| Formula | Space group | System | Theory | Remark | Result |
|---|---|---|---|---|---|
| bilayer Re3Se4Cl | - | - | ML-r2SCAN+rVV10 | this method failed a lab check | separation work 0.339 J/m² |
| CsZnRhF6 | Imma | - | ML-r²SCAN | - | predicted bandgap energy 1.65 eV |
| Hf3ScPdAu6S10 | P213 | (100) surface | ML-RPBE | - | RPBE E_ad(CO) -0.74 eV |
| La4O3 | C2/m | - | ML-r²SCAN | - | predicted bandgap energy 0.00 eV |